Estimates, from a fitted model

For each compound: ML-estimated band-gap energy [eV]; ML-estimated volume per atom V₀ [Å³]; ML-estimated characteristic Debye temperature [K]; ML-estimated volume modulus [GPa]; ML-estimated highest phonon frequency [cm⁻¹]
Ga3Li2NaSe6 2.99 23.8 229 37.6 350
SrCl1.8Br0.2 7.16 27.8 236 35.8 210
Na0.15Li0.85F 12.09 8.95 636 62 410
SrZrS2.24O0.76 2.47 20.5 330 86 570
Sr3Sc2Co2S2O5 1.68 15.26 351 94 650
Sn0.8Si0.2PSe3 [#14] 1.80 25.4 167 24.4 560
In0.85Ga0.15As 0.50 27.1 251 61 240
Cs3.6Rb0.4Cu3Bi9S17 0.66 27.0 193 36.3 310
SnH5CI2.76Br0.24N2 1.60 20.7 146 9.9 2900
Na2ZnGeS4 3.22 21.9 272 34.5 430
K6Ta3.3Nb0.7S22 1.96 25.3 197 18.7 510
In3K2NaSe6 [#15] 2.44 29.6 175 23.4 240
Zn0.982Fe0.018Te 2.23 28.2 223 49.6 190
Fe2Ge2O7 2.68 11.67 502 122 890
KFeAs 0.51 23.4 242 35.2 290
Ba3Gd1.9Lu0.1P4S16 3.44 24.8 241 35.4 580